A fitted model's guesses for materials that may not exist (not simulated directly)

When In3Al2N5 (space group No. 36) is calculated with ML-DFT-r2SCAN, the shear modulus is 80 GPa.
When Sm8Sb3O8 (space group No. 12) is calculated with ML-DFT-r2SCAN, the bulk modulus is 91 GPa.